| Crystal | Functional | Remark | Young's modulus E [GPa] |
|---|---|---|---|
| amorphous Ta50Mg23Hf21Si6 oxide | ML-r2SCAN+rVV10 | a learned potential made the glass | 109 |
| amorphous Hf42Al30Y28 oxide | ML-r2SCAN+rVV10 | a learned potential made the glass | 138 |
| a-Si0.68P0.28Ga0.04Ox | ML-r2SCAN+rVV10 | a learned potential made the glass | 60 |
| a-Hf0.37B0.29Si0.18Nb0.16Ox | ML-r2SCAN+rVV10 | a learned potential made the glass | 81 |